| formula | space group | theory | compression modulus [GPa] |
|---|---|---|---|
| HfZr3Ge6O25 | Pmn21 | ML-r²SCAN+U | 97 |
| intermetallic Na2SnIn | Pbcm | ML-r²SCAN+rVV10 | 28.5 |